Estimated by a model fitted to DFT

Within ML-predicted r2SCAN+rVV10, Pbam Ti9Se2(010) on C2/m Nb2Se(001) is found to have an ideal work of separation (W_sep) of 1.8 J/m2.
cubic HoS(100) grown on cubic La2Sn2O7(100) was studied in ML-predicted r2SCAN+rVV10 (remark: this method failed a lab check: work of separation), where its ideal work of separation (W_sep) equals 1.9 J/m2.
Within ML-predicted r2SCAN+rVV10, cubic TbMg(110) grown on cubic Co(110) is found to have an ideal work of separation (W_sep) of 3.2 J/m2.
orthorhombic CaPtO3(110) grown on cubic BN(110) was studied in ML-predicted r2SCAN+rVV10, where its ideal work of separation (W_sep) equals 2.2 J/m2.
rhombohedral PdCoO2(0001) grown on monoclinic NbTe2(20-1) was studied in ML-predicted r2SCAN+rVV10, where its ideal work of separation (W_sep) equals 2.4 J/m2.
Within ML-predicted r2SCAN+rVV10, cubic YbHg(110) grown on cubic ErMg(110) is found to have an ideal work of separation (W_sep) of 2.2 J/m2.
Au(001) on ZrC(110) (rock salt structure) was studied in ML-predicted r2SCAN+rVV10 (remark: this method has passed no lab check, and failed one on pairs that react), where its separation work equals 3 J/m2.
tetragonal V3S(110) grown on cubic ZrRu(110) was studied in ML-predicted r2SCAN+rVV10, where its ideal work of separation (W_sep) equals 3.5 J/m2.
Pnma Co2Si(001) on Pm-3m Sr3SnO(100) was studied in ML-predicted r2SCAN+rVV10, where its ideal work of separation (W_sep) equals 2.1 J/m2.
Within ML-predicted r2SCAN+rVV10, rhombohedral HgIn(01-12) grown on tetragonal Sr2Nb5O9(001) is found to have an ideal work of separation (W_sep) of 1 J/m2.
orthorhombic TaB(001) grown on orthorhombic SrSn(010) was studied in ML-predicted r2SCAN+rVV10, where its ideal work of separation (W_sep) equals 2 J/m2.
hexagonal Mo2GaC(0001) grown on cubic NiSi2(110) was studied in ML-predicted r2SCAN+rVV10, where its ideal work of separation (W_sep) equals 4.4 J/m2.
Within ML-predicted r2SCAN+rVV10, cubic YMg(100) grown on cubic ErMg(110) is found to have an ideal work of separation (W_sep) of 2 J/m2.
P6/mmm La10Si8O3(10-10) on Cmcm TiSi2(010) was studied in ML-predicted r2SCAN+rVV10, where its ideal work of separation (W_sep) equals 2.2 J/m2.
P212121 ZnO2H2(101) on Fm-3m SrSe(100) was studied in ML-predicted r2SCAN+rVV10, where its ideal work of separation (W_sep) equals 0.5 J/m2.
hexagonal Mg(10-11) grown on hexagonal TaB2(10-11) was studied in ML-predicted r2SCAN+rVV10, where its ideal work of separation (W_sep) equals 2.1 J/m2.
Within ML-predicted r2SCAN+rVV10, hexagonal Hf2S(10-12) grown on trigonal CaZn2As2(10-11) (remark: this method failed a lab check: work of separation) is found to have an ideal work of separation (W_sep) of 1.9 J/m2.
Within ML-predicted r2SCAN+rVV10, tetragonal TaNi2(112) grown on tetragonal GeO2(100) (remark: this method failed a lab check: work of separation) is found to have an ideal work of separation (W_sep) of 2.7 J/m2.
orthorhombic PtGeSe(010) grown on tetragonal SnO(001) was studied in ML-predicted r2SCAN+rVV10, where its ideal work of separation (W_sep) equals 0.3 J/m2.
cubic TiW(110) [bcc (110)] grown on hexagonal Er(10-11) was studied in ML-predicted r2SCAN+rVV10, where its ideal work of separation (W_sep) equals 3.2 J/m2.
cubic TmIn3(111) grown on trigonal IrGe4(0001) was studied in ML-predicted r2SCAN+rVV10, where its ideal work of separation (W_sep) equals 2.3 J/m2.
Within ML-predicted r2SCAN+rVV10, P21/c As2Se3(010) on I4/mmm Dy2O2Te(101) is found to have an ideal work of separation (W_sep) of 0.5 J/m2.
Within ML-predicted r2SCAN+rVV10, hexagonal TaB2(10-12) grown on tetragonal CdSnAs2(100) (remark: this method failed a lab check: work of separation) is found to have an ideal work of separation (W_sep) of 2.1 J/m2.
TiSi2(010) [Cmcm] grown on tetragonal TlInTe2(110) was studied in ML-predicted r2SCAN+rVV10 (remark: this method failed a lab check: work of separation), where its ideal work of separation (W_sep) equals 1.6 J/m2.